## interface of indium phosphide with AlxGa1−xAs (x = 0.75) on GaAs(001)
ML-HSE06 + spin-orbit coupling results
remark: this method failed a lab check
electron barrier from the first layer into the second: 0.43 eV

## interface of cadmium telluride with Hg0.125Zn0.375Cd0.5Te on CdTe(001)
ML-HSE06 + spin-orbit coupling results
remark: this method failed a lab check
electron barrier from the first layer into the second: -0.05 eV

## interface of AlxGa1−xP (x = 0.5) with GaAs1−xPx (x = 0.8125) on AlP(110)
ML-HSE06 + spin-orbit coupling results
remark: this method failed a lab check
electron barrier from the first layer into the second: 0.28 eV

## GaAs0.5625P0.4375/GaAs on GaAs0.0625Sb0.9375(001)
ML-HSE06 + spin-orbit coupling results
remark: this method failed a lab check
electron barrier from the first layer into the second: -0.13 eV

## GaSb/In0.625Al0.375As0.8125Sb0.1875 on GaSb(001)
ML-HSE06 + spin-orbit coupling results
remark: this method failed a lab check
electron barrier from the first layer into the second: -0.42 eV

## ZnS0.0625Se0.9375/AlAs0.8125P0.1875 on Zn0.4375Mg0.5625S(110)
ML-HSE06 + spin-orbit coupling results
remark: this method failed a lab check
electron barrier from the first layer into the second: -0.19 eV

## interface of In0.375Al0.625As0.3125Sb0.6875 with AlxGa1−xSb (x = 0.5) on InP(001)
ML-HSE06 + spin-orbit coupling results
remark: this method failed a lab check
electron barrier from the first layer into the second: -0.03 eV

## Zn0.1875Cd0.8125Se/Zn0.125Cd0.5625Mg0.3125Se on InP(001)
ML-HSE06 + spin-orbit coupling results
remark: this method failed a lab check
electron barrier from the first layer into the second: 0.33 eV

## interface of InxGa1−xAs (x = 0.5625) with InxGa1−xAs (x = 0.625) on AlP0.6875Sb0.3125(001)
ML-HSE06 + spin-orbit coupling results
remark: this method failed a lab check
electron barrier from the first layer into the second: -0.07 eV

## interface of InxGa1−xSb (x = 0.3125) with Zn0.5Cd0.5S0.125Se0.4375Te0.4375 on GaSb(001)
ML-HSE06 + spin-orbit coupling results
remark: this method failed a lab check
electron barrier from the first layer into the second: -0.05 eV

## interface of indium arsenide with InxAl1−xSb (x = 0.125) on AlSb(001)
ML-HSE06 + spin-orbit coupling results
remark: this method failed a lab check
electron barrier from the first layer into the second: 1.49 eV

## interface of GaAs1−xSbx (x = 0.8125) with Zn0.8125Mg0.1875S0.1875Se0.8125 on GaSb(001)
ML-HSE06 + spin-orbit coupling results
remark: this method failed a lab check
electron barrier from the first layer into the second: 0.03 eV

## Al0.3125Ga0.6875As0.0625Sb0.9375/InP0.5625Sb0.4375 on GaSb(001)
ML-HSE06 + spin-orbit coupling results
remark: this method failed a lab check
electron barrier from the first layer into the second: -0.63 eV

## In0.9375Ga0.0625As/In0.25Al0.75As0.4375Sb0.5625 on AlAs0.125Sb0.875(001)
ML-HSE06 + spin-orbit coupling results
remark: this method failed a lab check
electron barrier from the first layer into the second: 1.24 eV

## interface of In0.5625Al0.4375As0.625P0.375 with In0.75Al0.1875Ga0.0625As on GaSb(110)
ML-HSE06 + spin-orbit coupling results
remark: this method failed a lab check
electron barrier from the first layer into the second: -0.31 eV

## Cd0.75Mg0.25Se/MgS0.0625Se0.375Te0.5625 on AlSb(001)
ML-HSE06 + spin-orbit coupling results
remark: this method failed a lab check
electron barrier from the first layer into the second: 1.20 eV

## Hg0.3125Cd0.6875Te/CdSe0.125Te0.875 on GaSb(110)
ML-HSE06 + spin-orbit coupling results
remark: this method failed a lab check
electron barrier from the first layer into the second: 0.25 eV

## In0.3125Ga0.6875As0.75Sb0.25/Hg0.3125Zn0.0625Cd0.625S on InAs(001)
ML-HSE06 + spin-orbit coupling results
remark: this method failed a lab check
electron barrier from the first layer into the second: -0.11 eV

## interface of InxGa1−xAs (x = 0.375) with InxGa1−xP (x = 0.6875) on InP(110)
ML-HSE06 + spin-orbit coupling results
remark: this method failed a lab check
electron barrier from the first layer into the second: 0.28 eV

## interface of InxGa1−xP (x = 0.5) with Al0.375Ga0.625As0.6875Sb0.3125 on Al0.9375Ga0.0625P(110)
ML-HSE06 + spin-orbit coupling results
remark: this method failed a lab check
electron barrier from the first layer into the second: -0.12 eV

## interface of Si0.40625Ge0.5Sn0.09375 with Si1−xGex (x = 0.5) on Si0.96875Sn0.03125(001)
ML-HSE06 + spin-orbit coupling results
remark: this method failed a lab check
electron barrier from the first layer into the second: 0.01 eV

## interface of InxGa1−xAs (x = 0.375) with indium phosphide on Ge(110)
ML-HSE06 + spin-orbit coupling results
remark: this method failed a lab check
electron barrier from the first layer into the second: 0.13 eV

## interface of germanium with InxAl1−xAs (x = 0.25) on InP(001)
ML-HSE06 + spin-orbit coupling results
remark: this method failed a lab check
electron barrier from the first layer into the second: 0.58 eV

## interface of aluminum antimonide with In0.1875Al0.75Ga0.0625As0.25Sb0.75 on In0.75Al0.25As(001)
ML-HSE06 + spin-orbit coupling results
remark: this method failed a lab check
electron barrier from the first layer into the second: 0.05 eV